Cd2Ho2O5 in Cmcm, (130) surface / ML-r2SCAN meta-GGA (remark: 4f levels left out) / ionization energy 4.98 eV